Neural-network predictions for possibly hypothetical materials (not first-principles results)

When the (10-1) surface of V2C4S13 (P-1) (from the bulk band edges) is calculated with ML-r²SCAN+rVV10, the ionization potential (IP) is 5.59 eV.
We ran ML-r2SCAN on the (100) face of ScGaO3 (Pnma) (from the bulk band edges) and found that its ionization potential (IP) is 7.18 eV.
When the (13-1) face of Ag2Al2GeO6 (C2/m) (from the bulk band edges) is calculated with ML-r2SCAN, the ionization potential (IP) is 5.86 eV.
We ran ML-r2SCAN on the (110) face of Sc2MoN4 (Imma) (from the bulk band edges) and found that its ionization potential (IP) is 4.79 eV.
When the (111) face of AgSe2BiS4 (Cmm2) (from the bulk band edges) is calculated with ML-r2SCAN, the ionization potential (IP) is 5.16 eV.
When the (14-50) surface of Bi3IrO6 (R-3) (from the bulk band edges) is calculated with ML-HSE06, the ionization potential (IP) is 4.38 eV.
When the (10-1) face of Sr5GeP2 (P21/c) (from the bulk band edges) is calculated with ML-r2SCAN, the ionization potential (IP) is 2.59 eV.
When the (0001) face of CaTi4O9 (R-3m) (from the bulk band edges) is calculated with ML-r2SCAN, the ionization potential (IP) is 5.84 eV.
When the (100) face of Ba3AlSb3 (Cmce) (from the bulk band edges) is calculated with ML-r²SCAN+rVV10, the ionization potential (IP) is 3.48 eV.
We ran ML-r2SCAN on the (001) face of ordered Na1.25Li3.75NbS5 (Pbca) (from the bulk band edges) and found that its ionization potential (IP) is 5.46 eV.
When the (311) surface of MoN2 (Fd-3m) (from the bulk band edges) is calculated with ML-HSE06, the ionization potential (IP) is 5.88 eV.
We ran ML-HSE06 on the (20-1) face of La4Si2Ge2O13 (P1) (from the bulk band edges) and found that its ionization potential (IP) is 6.33 eV.
We ran ML-r²SCAN+rVV10 on the (20-25) face of ZnBe3Se4 (R3m) (from the bulk band edges) and found that its ionization potential (IP) is 5.66 eV.
When the (001) face of SrLa6SnSe3N6 (C2/m) (from the bulk band edges) is calculated with ML-r2SCAN, the ionization potential (IP) is 3.81 eV.
We ran ML-r²SCAN+rVV10 on the (0001) surface of NaPrSnSeS2 (P3m1) (from the bulk band edges) (remark: 4f levels left out) and found that its ionization potential (IP) is 3.22 eV.
We ran ML-HSE06 on the (0001) surface of Ni5(PO4)3F (P63/m) (from the bulk band edges) and found that its ionization potential (IP) is 8.13 eV.
When the (221) face of Mg3WN4 (P4/ncc) (from the bulk band edges) is calculated with ML-r²SCAN+rVV10, the ionization potential (IP) is 4.84 eV.
When the (1-10) face of C12H23BrO3 (P-1) (from the bulk band edges) is calculated with ML-HSE06, the ionization potential (IP) is 6.13 eV.
We ran ML-HSE06 on the (10-11) face of BeSc2CO2 (P63mc) (from the bulk band edges) and found that its ionization potential (IP) is 3.64 eV.
When the (100) face of BaSrCdAs2 (Cmc21) (from the bulk band edges) is calculated with ML-HSE06, the ionization potential (IP) is 3.81 eV.
When the (11-20) surface of CdHgS2 (P3m1) (from the bulk band edges) is calculated with ML-r2SCAN, the ionization potential (IP) is 5.84 eV.
We ran ML-r²SCAN+rVV10 on the (011) face of CaIn2Ge2F9 (P-1) (from the bulk band edges) and found that its ionization potential (IP) is 5.60 eV.
We ran ML-HSE06 on the (10-10) surface of La2Ti4O11 (P63) (from the bulk band edges) and found that its ionization potential (IP) is 7.64 eV.
When the (101) face of holmium tantalate (HoTaO4) (I41/amd) (from the bulk band edges) is calculated with ML-r2SCAN (remark: 4f levels left out), the ionization potential (IP) is 6.10 eV.
When the (11-1) face of BiSnGaO5 (C2/c) (from the bulk band edges) is calculated with ML-HSE06, the ionization potential (IP) is 6.71 eV.
When the (0001) surface of ThZnAsN (R-3m) (from the bulk band edges) is calculated with ML-HSE06, the ionization potential (IP) is 4.66 eV.
We ran ML-HSE06 on the (01-11) face of Na4CaOs3O12 (P3) (from the bulk band edges) and found that its ionization potential (IP) is 5.88 eV.
When the (11-20) face of Sr4MgO6 (R-3c) (from the bulk band edges) is calculated with ML-HSE06, the ionization potential (IP) is 4.27 eV.
When the (110) face of Sr2TiOF6 (Cc) (from the bulk band edges) is calculated with ML-HSE06, the ionization potential (IP) is 8.50 eV.
When the (001) face of strontium orthogermanate (Sr2GeO4) (I-42d) (from the bulk band edges) is calculated with ML-r2SCAN, the ionization potential (IP) is 4.99 eV.
We ran ML-HSE06 on the (121) face of cobalt metaborate (CoB2O4) (C2/c) (from the bulk band edges) and found that its ionization potential (IP) is 7.61 eV.
We ran ML-HSE06 on the (211) face of Sr2InNbO6 (Fm-3m) (from the bulk band edges) and found that its ionization potential (IP) is 6.95 eV.